Machine-learning estimates, not calculations

According to ML-estimated DFT-r2SCAN, Se diffusing interstitially in hexagonal lanthanum sesquioxide (neutral charge state) has a migration barrier of 0.8 eV.
According to ML-DFT-r2SCAN, B migration by the interstitial mechanism in C (Fd-3m) (diamond-cubic, charge -2) has a migration barrier of 1.59 eV.
At the estimated DFT-r2SCAN level, As diffusing interstitially in α-quartz germanium(IV) oxide (1+ charge state) shows a migration barrier of 0.9 eV.
According to estimated DFT-r2SCAN, Ti migration by the interstitial mechanism in HfO2 (P21/c) (monoclinic, charge +1) has a migration barrier of 2.91 eV.
At the ML-estimated DFT-r2SCAN level, In diffusing interstitially in 3C-carborundum (3+ charge state) shows a migration barrier of 3.01 eV.
At the ML-estimated DFT-r2SCAN level, vacancy-assisted diffusion of substitutional Ba on In sites in indium monophosphide (4- charge state) shows a migration barrier of 2.06 eV.
At the ML-predicted DFT-HSE06 level, Hf diffusing interstitially in zinc telluride (4+ charge state) shows a migration barrier of 1.81 eV.
At the estimated DFT-r2SCAN level, Mg migration by the vacancy mechanism in TaN (P-6m2) (WC-type, on N's site, paired with a vacancy of N) shows a migration barrier of 4.43 eV.
At the ML-estimated DFT-r2SCAN level, vacancy-assisted diffusion of substitutional C on O sites in bixbyite scandium sesquioxide (2- charge state) shows a migration barrier of 2.96 eV.
According to surrogate DFT-r2SCAN, Zn diffusing interstitially in elemental silicon (1+ charge state) has a migration barrier of 0.42 eV.
At the ML-DFT-HSE06 level, P diffusing interstitially in wurtzite beryllium monoxide (1- charge state) shows a migration barrier of 1.57 eV.
At the surrogate DFT-r2SCAN level, vacancy-assisted diffusion of substitutional Pd on Zr sites in rock-salt zirconium(III) nitride shows a migration barrier of 3.19 eV.